## Ag2CdGeTeSe3 [Cm], point defect Mg_Ge, under the most favorable growth conditions for the defect
ML-r²SCAN+rVV10 with HSE06 band edges results
remark: further charges may be stable
formation energy (charge -1, Fermi level at VBM): 2.02 eV